Estimated by a model fitted to DFT

[ML-predicted r2SCAN+rVV10] Na(110) grown on V₃Si(100): work of separation = 1.41 J/m²
[ML-predicted r2SCAN+rVV10] cubic CdSe(100) grown on SnF₃(100): work of separation = 0.53 J/m²
[ML-predicted r2SCAN+rVV10] Fm-3m Co(100) on Fm-3m La(100): work of separation = 3.43 J/m²
[ML-predicted r2SCAN+rVV10] LaNi₂(110) grown on CuAlS₂(110) (remark: this method failed a lab check: work of separation): work of separation = 2.16 J/m²
[ML-predicted r2SCAN+rVV10] Mo(100) grown on ZrSiS(001): work of separation = 2.5 J/m²
[ML-predicted r2SCAN+rVV10] Na₂Te(111) grown on CaNb₂O₆(100): work of separation = 1.14 J/m²
[ML-predicted r2SCAN+rVV10] MgGeN₂(100) grown on AgAuF₄(112): work of separation = 1.6 J/m²
[ML-predicted r2SCAN+rVV10] Fe₄N(111) grown on Cu(111): work of separation = 3.61 J/m²
[ML-predicted r2SCAN+rVV10] I4/mmm Ba2SnO4(001) on R-3m KDyS2(10-14): work of separation = 1.03 J/m²
[ML-predicted r2SCAN+rVV10] InP(110) grown on orthorhombic CaSnO₃(010): work of separation = 0.99 J/m²
[ML-predicted r2SCAN+rVV10] VFeSb(110) grown on SiSe₂(100): work of separation = 0.77 J/m²
[ML-predicted r2SCAN+rVV10] KDyS₂(10-14) grown on NbRuSb(110): work of separation = 1.04 J/m²
[ML-predicted r2SCAN+rVV10] TaON(100) grown on AgTcO₄(001): work of separation = 1.62 J/m²
[ML-predicted r2SCAN+rVV10] SrNiF₆(10-10) grown on YVO₄(100): work of separation = 0.68 J/m²
[ML-predicted r2SCAN+rVV10] TaB(001) grown on YF₃(010) (remark: this method failed a lab check: work of separation): work of separation = 1.09 J/m²
[ML-predicted r2SCAN+rVV10] PrH₂(111) grown on BiOCl(001) (remark: this method failed a lab check: work of separation): work of separation = 0.46 J/m²
[ML-predicted r2SCAN+rVV10] MnSb(10-10) grown on BaSnO₃(100) (remark: this method failed a lab check: work of separation): work of separation = 1.1 J/m²
[ML-predicted r2SCAN+rVV10] F-43m ZnTe(110) on P-4m2 AlInAs2(100) [zincblende (110)]: work of separation = 1.37 J/m²
[ML-predicted r2SCAN+rVV10] CoSi(100) grown on Te₃SeO₈(001) (remark: this method failed a lab check: work of separation): work of separation = 0.78 J/m²
[ML-predicted r2SCAN+rVV10] TiH₂(101) grown on LaMg₃(111): work of separation = 1.52 J/m²
[ML-predicted r2SCAN+rVV10] CrN(100) grown on cubic CuI(100): work of separation = 0.89 J/m²
[ML-predicted r2SCAN+rVV10] YNi₂(110) grown on In(001): work of separation = 2.63 J/m²
[ML-predicted r2SCAN+rVV10] Au(100) grown on MgSb₂O₆(001) (remark: this method failed a lab check: work of separation): work of separation = 1.37 J/m²
[ML-predicted r2SCAN+rVV10] Ti₈C₅(01-12) grown on TiW(110) [bcc (110)]: work of separation = 3.89 J/m²